Neither calculated nor measured, every value below is a machine-learned model's estimate of what the named method would find. Some random noise has been added.

For an interface holding 4.4 atoms of N per square nanometre between In (101) and YAlO$_{3}$ (100) (remark: this method failed a lab check: a work of adhesion's change between two substrates), the separation energy per unit area (after relaxation, impurity kept on the side that minimizes the energy) expected from ML-r2SCAN+rVV10 is about 1.0 J m-2.
The short answer is that the ML-DFT-r2SCAN interfacial work of separation for Os (0001)/Nb$_{2}$O$_{5}$ (111) with Al at 4.0 atoms per nm² between film and substrate (remark: not checked against measurements) is 1.8 J m-2.
Note on Au on a lattice site neighboring a Li interstitial defect (Au_{Si}–Li_{i}) in diamond cubic elemental silicon (Fd-3m, cubic): binding energy for neutral defects (positive = bound) with ML-DFT-HSE06 is 1.4 eV.
Density functional theory with ML-DFT-HSE06 puts the pairing energy for neutral pair from neutral constituents (positive means attraction) for interstitial F next to interstitial Ru in diamond-cubic Ge (Fd-3m) at 1.1 eV.
Next is Fe on Ge's site next to interstitial B in diamond-cubic Ge (Fd-3m), where ML-DFT-HSE06 puts the binding energy of the complex (positive if bound) for neutral pair from neutral constituents at 2.54 eV.
The short answer is that the ML-DFT-HSE06 trap binding energy (last interstitial only, all species neutral, positive if trapped) for an interstitial Ag atom trapped by the vacancy-centred Sn2V cluster in Ge is 2.8 eV.
The value we adopt for the ML-DFT-HSE06 binding energy Eb (neutral pair from neutral constituents, > 0 is attractive) of Sn on Si's site next to interstitial Mn in zinc-blende SiGe (F-43m, an ordered alloy) is 0.1 eV.
At the ML-DFT-r2SCAN level, the relaxed film-substrate work of separation for an overlayer of Pt (001) on Re-terminated ReB$_{2}$ (0001) with 8.0e14 atoms/cm² of B at the buried interface (remark: not checked against measurements) is about 4.31 J m-2.
For substitutional As at the boundary between Si (001) and a film of Pb (remark: an idealized interface), we find the ML-DFT-r2SCAN interface segregation energy (lowest-energy interface site minus semiconductor bulk site) to be -1.3 eV.
According to ML-DFT-HSE06, the binding energy (neutral pair from neutral constituents, energy released on pairing) for a complex of a zinc-on-germanium substitution and a rhenium-on-silicon substitution in zinc blende SiGe (alloy in an ordered configuration) equals 0.65 eV.
The table lists the ML-DFT-HSE06 binding energy (positive if they attract) (between neutral defects) for a complex of a tantalum-for-calcium substitution and interstitial carbon in fluorite CaF2 as 5.2 eV.
ML-DFT-r2SCAN segregation energy for substitutional As on the Ge site placed at the Cr-on-Ge (001) interface (remark: an idealized interface): about -1.28 eV.
